Neural-network predictions for known or invented materials (not simulated directly):

Crystal & Functional & Remark & Work of separation [J/m^2] \\
\hline
MgI2 (0001) (P-3m1) covered by Cr2AlC (0001) (P63/mmc), lattice match 2 & ML-r2SCAN+rVV10 & this method failed a lab check & 0.58 \\
ThOTe (001) (P4/nmm) covered by MgAs4 (100) (P41212) & ML-r2SCAN+rVV10 & this method failed a lab check & 0.26 \\
Pnma Ru2Si(001) on F-43m CdTe(100), fit 2 & ML-r2SCAN+rVV10 & this method failed a lab check & 1.70 \\
Ru2B3 (10-12) (P63/mmc) covered by Lu2SiO5 (10-1) (C2/c) & ML-r2SCAN+rVV10 & this method failed a lab check & 1.68 \\
ZrO2 (100) (P42/nmc) covered by Cs2O (10-14) (R-3m) & ML-r2SCAN+rVV10 & this method failed a lab check & 1.34 \\
Ba5Ta4O15 (0001) (P-3m1) covered by Rb2PtCl6 (111) (Fm-3m) & ML-r2SCAN+rVV10 & this method failed a lab check & 0.35 \\
ZnS (0001)A (P63mc) [4H polytype] covered by Mo (110) (Im-3m) & ML-r2SCAN+rVV10 & this method failed a lab check & 2.30 \\
Ba3V2O8 (01-12) (R-3m) covered by KI (100) (Fm-3m) & ML-r2SCAN+rVV10 & this method failed a lab check & 0.44 \\
ZrO2 (101) (P42/nmc) covered by LaCd (100) (Pm-3m) & ML-r2SCAN+rVV10 & this method failed a lab check & 1.59 \\
P-6m2 WN(0001) on P42/nmc HfO2(101) & ML-r2SCAN+rVV10 & this method failed a lab check & 2.48 \\
RbLaS2 (0001) (R-3m) covered by PtTe (0001) (R-3m) & ML-r2SCAN+rVV10 & this method failed a lab check & 0.27 \\
Fm-3m LaTe(100) on Pnma CaH2(100) & ML-r2SCAN+rVV10 & this method failed a lab check & 0.67 \\
Cu2S (100) (P43212) covered by ScNiSb (110) (F-43m) & ML-r2SCAN+rVV10 & this method failed a lab check & 1.65 \\
TmTl (111) (Pm-3m) covered by YSi2 (11-20) (P6/mmm) & ML-r2SCAN+rVV10 & this method failed a lab check & 1.91 \\
InBi (102) (P4/nmm) covered by Mg (10-11) (P63/mmc) & ML-r2SCAN+rVV10 & this method failed a lab check & 1.05 \\
P21/c La2Si2O7(011) on Pm-3m BaSnO3(100) & ML-r2SCAN+rVV10 & this method failed a lab check & 1.43 \\
AlGaN2 (010) (Pmc21) [wurtzite (10-10)] covered by Sn (110) (I41/amd) & ML-r2SCAN+rVV10 & this method failed a lab check & 1.50 \\
GeTe (11-20) (R3m) covered by FeB (001) (Pnma) & ML-r2SCAN+rVV10 & this method failed a lab check & 1.66 \\
Ti8Se3 (20-1) (C2/m) covered by Ag (111) (Fm-3m) & ML-r2SCAN+rVV10 & this method failed a lab check & 2.40 \\
NiB (111) (Cmcm) covered by W5Si3 (100) (I4/mcm) & ML-r2SCAN+rVV10 & this method failed a lab check & 3.23 \\
Ba3P14 (010) (P21/c) covered by ThP (100) (Fm-3m) & ML-r2SCAN+rVV10 & this method failed a lab check & 0.77 \\
Pnma Ir2Si(010) on Pm-3m KZnF3(100), fit 2 & ML-r2SCAN+rVV10 & this method failed a lab check & 0.91 \\
Ni3Ge (110) (Pm-3m) covered by Na (110) (Im-3m) & ML-r2SCAN+rVV10 & this method failed a lab check & 1.67 \\
ZrTe2 (0001) (P-3m1) covered by Cu2CdSnS4 (001) (I-42m) & ML-r2SCAN+rVV10 & this method failed a lab check & 0.42 \\
RuAl (111) (Pm-3m) covered by Tb (0001) (P63/mmc) & ML-r2SCAN+rVV10 & this method failed a lab check & 4.37 \\
CuBS2 (103) (I-42d) covered by AlN (11-20) (P63mc) & ML-r2SCAN+rVV10 & this method failed a lab check & 1.09 \\
TiO2 (110) (P42/mnm) covered by Pr2O2Te (101) (I4/mmm) & ML-r2SCAN+rVV10 & this method failed a lab check & 0.82 \\
P41212 TeO2(110) on Fd-3m Ge(100) & ML-r2SCAN+rVV10 & this method failed a lab check & 1.03 \\
Cu (111) (Fm-3m) covered by NiGe (101) (Pnma), lattice match 3 & ML-r2SCAN+rVV10 & this method failed a lab check & 3.01 \\
CoPt (001) (P4/mmm) covered by Ni2Si (101) (Pnma) & ML-r2SCAN+rVV10 & this method failed a lab check & 4.39 \\
Immm Nb3B4(001) on F-43m GaSb(110) & ML-r2SCAN+rVV10 & this method failed a lab check & 2.64 \\
MoSe2 (0001) (P63/mmc) covered by HfW2 (100) (Fd-3m) & ML-r2SCAN+rVV10 & this method failed a lab check & 1.78 \\